Surrogate-model predictions

Pm-3m HfRu(110) on P213 OsSi(110); estimated r2SCAN+rVV10 (remark: this method failed a lab check: work of separation); work of separation per unit area 4.97 J/m²
bcc K (111) grown on cubic SrCl2 (111); estimated r2SCAN+rVV10 (remark: this method failed a lab check: work of separation); work of separation per unit area 0.21 J/m²